Cu2Sr2V3 (space group Pmm2, no. 25)
functional: ML-r²SCAN
energy of formation: 0.14 eV per atom

Lu3GeV7PO24 (space group P1)
functional: ML-HSE06
energy of formation: -2.68 eV per atom

Au5Sc6Si (space group Immm, no. 71)
functional: ML-r²SCAN
energy of formation: -0.82 eV per atom

O5SiSn2Zn (space group P2_12_12_1, no. 19)
functional: ML-r2SCAN+rVV10
energy of formation: -1.99 eV per atom

CaIn6La5 (space group Cmmm, no. 65)
functional: ML-r²SCAN
energy of formation: -0.63 eV per atom

CuF8Tl2U (space group P2/m, no. 10)
functional: ML-r2SCAN+U
energy of formation: -2.76 eV per atom

Co2Nb3Pt10V (space group Amm2, no. 38)
functional: ML-r²SCAN
energy of formation: -0.59 eV per atom

MgZr3 (space group P4/mmm, no. 123)
functional: ML-r²SCAN
energy of formation: 0.05 eV per atom

Ce8SiAg18P3Pd6 (space group P4/mmm)
functional: ML-r²SCAN
energy of formation: -0.50 eV per atom

MnPd6Y (space group P4/mmm, no. 123)
functional: ML-r²SCAN
energy of formation: -0.59 eV per atom

Na2Th (space group C222_1, no. 20)
functional: ML-r²SCAN
energy of formation: 0.15 eV per atom

GeO4Ti (space group P3_121, no. 152)
functional: ML-r²SCAN
energy of formation: -2.47 eV per atom

Ba2ZnCoO4 (space group P21/c)
functional: ML-r2SCAN+U
energy of formation: -2.20 eV per atom

Li2SbSn8Te17 (space group Cmcm, no. 63)
functional: ML-r2SCAN+rVV10
energy of formation: -0.29 eV per atom

Y5NbCr2Co2N11 (space group P4/mmm)
functional: ML-r²SCAN
energy of formation: -1.18 eV per atom

InPt2Sc3 (space group P4/mmm, no. 123)
functional: ML-r²SCAN
energy of formation: -1.05 eV per atom

BaPdZn2 (space group Cmcm, no. 63)
functional: ML-r²SCAN
energy of formation: -0.47 eV per atom

Cs2NiTe2 (space group C2/m, no. 12)
functional: ML-r2SCAN+rVV10
energy of formation: -0.80 eV per atom

In2YAlO6 (space group R3m)
functional: ML-HSE06+D3
energy of formation: -2.57 eV per atom

Cu4F23Mn3Ni3 (space group P1, no. 1)
functional: ML-r2SCAN+U
energy of formation: -2.25 eV per atom

H16O3P16 (space group P-1, no. 2)
functional: ML-r2SCAN+rVV10
energy of formation: -0.31 eV per atom

Pd4Sn4Y3 (space group Pm-3m, no. 221)
functional: ML-r²SCAN
energy of formation: -0.85 eV per atom

Al4Ga8Sb9As3 (space group P-43m)
functional: ML-r2SCAN+rVV10
energy of formation: -0.26 eV per atom

La3TiInSn18Rh14 (space group Pnma)
functional: ML-r²SCAN
energy of formation: -0.61 eV per atom